According to an ML model of a dielectric-dependent hybrid+SOC, the β-Ga1.75In0.25O3–β-In0.5Al1.5O3 heterointerface on a (010) β-AlIn0.5Ga0.5O3 substrate (remark: this method failed a lab check) has an Ev(β-In0.25Ga1.75O3) - Ev(β-Al1.5In0.5O3) of 0.21 eV.

At the ML-r2SCAN+rVV10 level, Hf(10-10) [P63/mmc] grown on Ge2As2Te5(0001) [P-3m1] (remark: this method failed a lab check) shows a W_sep of 2.52 J/m^2.

According to ML-r2SCAN+rVV10, ML phosphorene supported on Zn(10-10) has an unrelaxed work of adhesion of 0.51 J/m^2.

At the ML-DFT (r2SCAN) level, a (110)-oriented tetragonal Hg2Cu2O5 surface [P42/m, no. 84] shows a γ_surf of 0.66 J/m^2.

At the ML-DFT (r2SCAN) level, the (001) surface of Ga3F11 [C2/m] shows a γ_surf of 0.59 J/m^2.

According to ML-DFT (r2SCAN), PtGa2 on β-Ga2O3(010) has a specific interface energy γi of 1.38 J/m^2.

According to ML-RPBE, the (131) surface of Cr2CoAl2 [Cmmm] has an E_ads(H) from RPBE of -0.61 eV.

According to ML-DFT (r2SCAN), a dilute Sc solute in bcc tantalum metal has an enthalpy of solution from the pure element of 0.85 eV.

At the ML-r2SCAN+rVV10 level, triclinic AgScH8N15O12 [P-1, no. 2] shows a me* of 19.2 m_e.

At the ML-DFT (r2SCAN) level, La0.86Mg0.14OxNy glass (N/(N+O) = 0.5) (remark: a learned potential made the glass) shows a zero-frequency dielectric constant of 28.0.

According to ML-r2SCAN+rVV10 with HSE06 band edges, CuMnAs(001) [P4/nmm] on TmNiSb(100) [F-43m] (remark: this method failed a lab check; 4f levels left out) has a Schottky barrier height for electrons of 0.23 eV.

At the ML-r2SCAN+U and HSE06 level, trigonal CrFeTeO6 [P-31c, no. 163] shows a high-frequency relative permittivity of 4.94.

According to ML-DFT (r2SCAN), the amorphous SiO2/HfO2 interface modified by an oxide layer of 75 at.% Nd and 25 at.% Dy on a cation basis (remark: a learned potential made the glass; this method failed a lab check; the HfO2 is largely crystalline) has a Vth change of -0.538 V.

At the ML-r2SCAN with HSE06 band edges level, a copper substitutional on zinc (CuZn) in rhombohedral zinc metatitanate (ZnTiO3) [R3c, no. 161] (at the allowed chemical potentials that minimize its formation energy) (remark: further charges may be stable) shows a midgap formation energy of 0.32 eV.

At the ML-r2SCAN+rVV10 level, KHgTlTe [F-43m] shows a formation energy of -0.54 eV/atom.

At the ML-DFT (r2SCAN) level, orthorhombic SnMnNaTe4 [Imma, no. 74] (remark: without LO-TO splitting) shows an ω_max(Γ) of 207 cm⁻¹.

At the ML-DFT (r2SCAN) level, triclinic Sc4Y3Se8 [P1, no. 1] shows a shear modulus G of 44.6 GPa.

According to ML-r2SCAN+rVV10, a (113)-oriented tetragonal ordered CaS0.5Se0.5 surface [P-4m2, no. 115] has an IP of 5.17 eV.

According to ML-r2SCAN+rVV10, Ta(110) [Im-3m] grown on NiSi3P4(100) [I-42m] (remark: this method failed a lab check) has a W_sep of 3.67 J/m^2.

At the ML-DFT (r2SCAN) level, amorphous Sb44Te35As21 (remark: a learned potential made the glass) shows a zero-frequency dielectric constant of 41.8.

At the ML-HSE06+SOC level, the In0.5Ga0.5As0.8125P0.1875–Al0.625Ga0.375As0.625Sb0.375 heterointerface on a (001) InP substrate (remark: this method failed a lab check) shows an Ev(In0.5Ga0.5As0.8125P0.1875) - Ev(Al0.625Ga0.375As0.625Sb0.375) of -0.11 eV.

According to ML-r2SCAN+rVV10, Si0.87La0.13OxNy glass (N/(N+O) = 0.53) (remark: a learned potential made the glass) has a gravimetric density of 3.39 g/cc.

According to ML-r2SCAN+U, a (20-1)-oriented monoclinic Ga4Ta12UBa7O45 surface [C2/c, no. 15] has an IP of 4.25 eV.

At the ML-r2SCAN+U level, monoclinic Ba2MnH6P4O16 [P21/c, no. 14] shows a hole mass of 28.8 m_e.